Estimates, from a fitted model

# ML-estimated band gap [eV]
B0.95N0.05 is 1.69
TbFePH2O6 is 3.13
HgAs2 is 0.53
K0.05Cs2.95Sb is 1.40
Gd2FeSO6 is 2.52
TlPS2 is 2.41
Zn0.57SCd0.43 is 2.95
Zn2AgBCl2O3 (R32, No. 155) is 4.37